Estimated by a model fitted to DFT

Pm-3m LaSn3(100) on Fm-3m HoN(100) by ML-r2SCAN+rVV10 (remark: this method failed a lab check: work of separation) -> work per unit area to separate the interface into two free surfaces 1.48 J/m²
orthorhombic Y$_{4}$C$_{5}$(010)/bcc Ta(110) interface by ML-r2SCAN+rVV10 -> work per unit area to separate the interface into two free surfaces 3.84 J/m²
tetragonal Ti$_{5}$Se$_{4}$(100)/orthorhombic CaSO$_{4}$(001) interface by ML-r2SCAN+rVV10 (remark: this method failed a lab check: work of separation) -> work per unit area to separate the interface into two free surfaces 0.31 J/m²
rhombohedral InSe(0001)/rhombohedral CrI$_{3}$(0001) interface by ML-r2SCAN+rVV10 -> work per unit area to separate the interface into two free surfaces 0.26 J/m²
Pm-3m NdZn(100) on Cmcm Zr3AlN(021) by ML-r2SCAN+rVV10 -> work per unit area to separate the interface into two free surfaces 2.84 J/m²
cubic Ba$_{3}$SnO(100)/trigonal Nd$_{2}$O$_{2}$Se(01-11) interface by ML-r2SCAN+rVV10 (remark: this method failed a lab check: work of separation) -> work per unit area to separate the interface into two free surfaces 0.98 J/m²
rhombohedral SrNiF$_{6}$(11-20)/tetragonal InGaSb$_{2}$(001) [zincblende (100)] interface by ML-r2SCAN+rVV10 -> work per unit area to separate the interface into two free surfaces 1.74 J/m²
P6/mmm YbSi2(11-21) on Fd-3m LaPt2(111) by ML-r2SCAN+rVV10 -> work per unit area to separate the interface into two free surfaces 2.81 J/m²
hexagonal Ru(10-10)/cubic BaNbO$_{3}$(100) interface by ML-r2SCAN+rVV10 -> work per unit area to separate the interface into two free surfaces 3.04 J/m²
orthorhombic SrHfO$_{3}$(001)/cubic GaAs(100) interface by ML-r2SCAN+rVV10 -> work per unit area to separate the interface into two free surfaces 1.03 J/m²
Cd(0001)/TaB(101) stack by ML-r2SCAN+rVV10 (remark: this method has passed no lab check, and failed one on pairs that react) -> reversible work per unit area to separate the interface into two free surfaces 2.22 J/m²
cubic LaH$_{2}$(110)/cubic ScAl$_{3}$(111) interface by ML-r2SCAN+rVV10 -> work per unit area to separate the interface into two free surfaces 1.24 J/m²
cubic Ba$_{3}$SnO(110)/orthorhombic FeP$_{2}$(001) interface by ML-r2SCAN+rVV10 (remark: this method failed a lab check: work of separation) -> work per unit area to separate the interface into two free surfaces 1.43 J/m²
cubic ZrO$_{2}$(111)/cubic PbS(111) interface by ML-r2SCAN+rVV10 -> work per unit area to separate the interface into two free surfaces 0.33 J/m²
cubic YH$_{2}$(111)/trigonal Co$_{2}$AlSi$_{2}$(01-11) interface by ML-r2SCAN+rVV10 -> work per unit area to separate the interface into two free surfaces 1.88 J/m²
cubic V$_{3}$Ge(110)/cubic LaRh$_{2}$(111) interface by ML-r2SCAN+rVV10 -> work per unit area to separate the interface into two free surfaces 3.73 J/m²